These calculated values have been blurred a little, so none is exact

| Compound | Symmetry | System | Theory | Remark | Result |
|---|---|---|---|---|---|
| MgO | Fm-3m | O monovacancy immediately neighbouring one N atom in place of a host O atom | approximate HSE06 | - | complex binding energy, N_O(-1) + v_O(+2) → N_O–v_O(+1) 0.96 eV |
| diamond-cubic Ge | - | 1NN complex of a single As atom replacing Ge with a single Si atom replacing Ge | approximate HSE06 | - | fixed-charge binding energy (q = +1) 0.06 eV |
| alpha-Al2O3 | R-3c | complex of Ga at an Al site and Ti substituting for Al | approximate HSE06 | - | binding energy (positive if they attract) (Ga_Al(0) + Ti_Al(0) → Ga_Al–Ti_Al(0)) 0.22 eV |
| polar orthorhombic HfO2 | - | nearest-neighbor pair of a Sr_Hf substitution and C substituting for O | approximate HSE06 | - | defect-pair binding energy for C_O(+3) + Sr_Hf(-2) → C_O–Sr_Hf(+1) 2.1 eV |
| wurtzite GaN | P63mc | substitutional Mn on the Ga site and one Sn atom in place of a host Ga atom on neighbouring sites | approximate HSE06 | - | binding energy (positive if they attract) (Mn_Ga(+1) + Sn_Ga(+1) → Mn_Ga–Sn_Ga(+2)) -0.33 eV |
| 4H-SiC | P63mc | single O interstitial next to an interstitial C atom | approximate HSE06 | - | binding energy (positive if they attract) (C_i(0) + O_i(0) → C_i–O_i(0)) 2.49 eV |
| hafnon, HfSiO4 | - | substitutional lanthanum on the hafnium sublattice next to lanthanum replacing a hafnium atom | approximate HSE06 | - | binding energy (positive if they attract) (La_Hf(-1) + La_Hf(0) → La_Hf–La_Hf(-1)) 0.11 eV |
| α-quartz SiO2 | - | substitutional C on the Si site immediately neighbouring C at a site normally held by O | approximate HSE06 | - | energy lowering upon pairing, C_O(+1) + C_Si(0) → C_O–C_Si(+1) 4.28 eV |
| silicon | - | Au on Si's site next to Ge on Si's site | approximate HSE06 | - | fixed-charge binding energy (q = 0) -0.02 eV |
| wurtzite AlN | - | Zr_Al-Zr_Al complex | approximate HSE06 | - | Fermi-level-dependent binding energy at the conduction band's bottom 1.38 eV |
| crystalline InGaZnO4, with Ga and Zn ordered in rows | - | Zn-on-Ga substitution in the first coordination shell of one H atom in an interstitial position | approximate HSE06 | - | fixed-charge binding energy for Zn_Ga(0) + H_i(+1) → Zn_Ga–H_i(+1) 0.09 eV |
| C | Fd-3m | first-neighbour pair formed by the P-on-C substitution and Al at a site normally held by C | approximate HSE06 | - | defect-pair binding energy for Al_C(-1) + P_C(0) + e⁻ → Al_C–P_C(-2) -1.19 eV |
| zinc-blende ZnS | - | one Cl atom in place of a host S atom in the first coordination shell of one Cl atom in place of a host S atom | approximate HSE06 | the host may rearrange around Cl_S–Cl_S(0) | binding energy (positive if they attract) (between neutral defects) 0.84 eV |
| cubic BN | - | vacant boron site next to an extra, interstitial hydrogen atom | approximate HSE06 | - | fixed-charge binding energy (q = +1) 4.06 eV |
| zinc-blende InP | - | one Be atom in place of a host In atom adjacent to a single C atom replacing P | approximate HSE06 | - | binding energy for all-neutral constituents -0.02 eV |
| bixbyite In2O3 | - | N on O's site next to Sn on In's site | approximate HSE06 | - | Fermi-level-dependent binding energy at the conduction band's bottom 0.61 eV |